Task: estimate the ML-r2SCAN result for triclinic C₁₅H₁₄N₂O in P1̄.
Answer: mean linear CTE at 300 K 21.2 ×10⁻⁶ K⁻¹

Q: What does ML-r2SCAN, quasi-harmonic to first order give for orthorhombic O₇SnTi₃ in Cmcm?
A: The direction-averaged linear expansion coefficient α_L(300 K) computed with the r2SCAN functional is 9.2 ×10⁻⁶ K⁻¹.

Q: What does ML-r2SCAN+rVV10, quasi-harmonic to first order give for cubic caesium selenide in Fm3̄m?
A: The direction-averaged linear expansion coefficient α_L(300 K) computed with the r2SCAN functional is 24.0 ×10⁻⁶ K⁻¹.

Task: estimate the ML-r2SCAN, quasi-harmonic to first order result for triclinic AlCuHg₂Se₄ in P1̄.
Answer: direction-averaged linear expansion coefficient α_L(300 K) computed with the r2SCAN functional 9.3 ×10⁻⁶ K⁻¹

Task: estimate the ML-r2SCAN, quasi-harmonic to first order result for trigonal CaMn₂P₂ in P3̄m1.
Answer: direction-averaged linear expansion coefficient α_L(300 K) computed with the r2SCAN functional 12.0 ×10⁻⁶ K⁻¹

Task: estimate the ML-r2SCAN, quasi-harmonic to first order result for rhombohedral N₅Sc₄Ti in R3m.
Answer: direction-averaged linear expansion coefficient α_L(300 K) computed with the r2SCAN functional 7.9 ×10⁻⁶ K⁻¹

Q: What does ML-r2SCAN, quasi-harmonic to first order give for BaSrGe in P4/nmm?
A: The direction-averaged linear expansion coefficient α_L(300 K) computed with the r2SCAN functional is 15.4 ×10⁻⁶ K⁻¹.

Q: What does ML-r2SCAN, quasi-harmonic to first order give for rhombohedral C₄CoV₃ in R3̄m?
A: The direction-averaged linear expansion coefficient α_L(300 K) computed with the r2SCAN functional is 8.0 ×10⁻⁶ K⁻¹.

Task: estimate the ML-r2SCAN result for rhombohedral As₆O₂₅Si₅ in R3̄.
Answer: mean linear CTE at 300 K 4.5 ×10⁻⁶ K⁻¹

Q: What does ML-r2SCAN, quasi-harmonic to first order give for tetragonal O₃Pt₂Zn in I4̄m2?
A: The direction-averaged linear expansion coefficient α_L(300 K) computed with the r2SCAN functional is 3.6 ×10⁻⁶ K⁻¹.

Q: What does ML-r2SCAN, quasi-harmonic to first order give for tetragonal Cu₉Fe₂Mg in P4̄m2?
A: The direction-averaged linear expansion coefficient α_L(300 K) computed with the r2SCAN functional is 15.0 ×10⁻⁶ K⁻¹.

Task: estimate the ML-r2SCAN+rVV10, quasi-harmonic to first order result for tetragonal AlLaMn₃N₄ in P4̄.
Answer: direction-averaged linear expansion coefficient α_L(300 K) computed with the r2SCAN functional 7.2 ×10⁻⁶ K⁻¹

Task: estimate the ML-r2SCAN+rVV10 result for orthorhombic AlAs₂Ga₇P₆ in Imm2.
Answer: mean linear CTE at 300 K 5.0 ×10⁻⁶ K⁻¹

Q: What does ML-r2SCAN, quasi-harmonic to first order give for monoclinic O₁₂W₂Y₅ in C2/m?
A: The direction-averaged linear expansion coefficient α_L(300 K) computed with the r2SCAN functional is 6.6 ×10⁻⁶ K⁻¹.

Q: What does ML-r2SCAN, quasi-harmonic to first order give for cubic tungsten monocarbide?
A: The direction-averaged linear expansion coefficient α_L(300 K) computed with the r2SCAN functional is 7.1 ×10⁻⁶ K⁻¹.

Q: What does ML-r2SCAN, quasi-harmonic to first order give for orthorhombic Cu₅Ir₂Zr₂ in Cmmm?
A: The direction-averaged linear expansion coefficient α_L(300 K) computed with the r2SCAN functional is 10.3 ×10⁻⁶ K⁻¹.

Task: estimate the ML-r2SCAN result for SrCuIn2 in Cmcm.
Answer: mean linear CTE at 300 K 19.2 ×10⁻⁶ K⁻¹

Task: estimate the ML-r2SCAN result for cubic AcCr₇O₁₂ in Im3̄.
Answer: mean linear CTE at 300 K 6.1 ×10⁻⁶ K⁻¹

Q: What does ML-r2SCAN give for cubic trizinc diphosphide in Ia3̄?
A: The mean linear CTE at 300 K is 13.3 ×10⁻⁶ K⁻¹.

Q: What does ML-r2SCAN give for AgCd2InS4 in P21/m?
A: The mean linear CTE at 300 K is 5.6 ×10⁻⁶ K⁻¹.

Q: What does ML-r2SCAN give for tetragonal ditantalum silicide in I4/mcm?
A: The mean linear CTE at 300 K is 5.6 ×10⁻⁶ K⁻¹.

Q: What does ML-r2SCAN, quasi-harmonic to first order give for rhombohedral BeO₈Si₂Zn₃ in R3?
A: The direction-averaged linear expansion coefficient α_L(300 K) computed with the r2SCAN functional is 1.7 ×10⁻⁶ K⁻¹.

Q: What does ML-r2SCAN give for monoclinic Al₆Fe₅Ru in P2/m?
A: The mean linear CTE at 300 K is 9.8 ×10⁻⁶ K⁻¹.

Task: estimate the ML-r2SCAN, quasi-harmonic to first order result for hexagonal tricobalt phosphide in P6₃/mmc.
Answer: direction-averaged linear expansion coefficient α_L(300 K) computed with the r2SCAN functional 12.8 ×10⁻⁶ K⁻¹